Values estimated by a neural network for possibly hypothetical materials (not simulated directly):

When Sr4PbZn2Ge3O14 (space group P4/mmm) is calculated with ML-DFT (r2SCAN), the bulk modulus is 141 GPa.